Approximate values: calculated results with some random noise added.

Within the approximate r2SCAN+rVV10 approximation, the work of separation for monoclinic Co2Al9 (001)/silicon carbide (100) (F-43m) (remark: this method failed a lab check: work of separation) takes the value 4.8 J/m².
For a vacancy of Ga next to a vacancy of Sb in zinc-blende GaSb (F-43m) (remark: v_Sb can rearrange into a lower defect), we find the approximate HSE06 binding energy (positive if they attract) (Fermi level at mid-gap) to be 1.72 eV.
Checked the approximate PBE0 transition level above valence band (0/-1) for a La-on-Zr substitution (La_{Zr}) in monoclinic HZO (Pc, No. 7, chemically ordered alloy) and got 1.22 eV.
Turning to a sulfur divacancy (V_{S}–V_{S}) in molybdenite (molybdenum disulfide) (P6_3/mmc, No. 194), the approximate HSE06 binding energy (positive if they attract) (between neutral defects) amounts to -0.42 eV.
Entry for a complex of interstitial H and interstitial H (H_{i}–H_{i}) in hexagonal lanthanum oxide (P-3m1, No. 164): approximate HSE06 metastable transition level below conduction band (-1/-2) = about 3.21 eV.
Within the approximate HSE06 approximation, the binding energy (positive if they attract) (between neutral defects) for a complex of interstitial Na and B at a substitutional site (Na_{i}–B_{Si}) in diamond cubic silicon takes the value 1.24 eV.
The approximate r2SCAN (Ansatz, unrelaxed) result for the segregation energy from the bulk of Se-doped a-Ti0.50Si0.50/Si contact sample 1 (dopant on Si site 1, layer 1, coordination: 2 Ti + 4 Si) is -1.3 eV.
Note on B-doped a-Ti0.50Si0.50/Si contact sample 10 (dopant on Si site 1, layer 1, coordination: 1 Ti + 4 Si): segregation energy from the bulk with approximate HSE06+SOC is about -0.63 eV.
With approximate HSE06 (Ansatz, unrelaxed), the shift of the electron barrier for Se for Si in plane 1 (site 3, with 6 Ti and 2 Si as neighbours) at a contact of amorphous Ti0.50Si0.50 on Si, sample 11 is about -0.02 eV.
Property: unrelaxed work of separation; system: vanadium diselenide/single-layer phosphorene; approximate r2SCAN+rVV10 value: about 0.76 J/m².
At the approximate r2SCAN+rVV10 level, the unrelaxed work of separation for molybdenum (100)/single-layer germanium selenide (remark: the sheet didn't stay whole) is about 4.80 J/m².
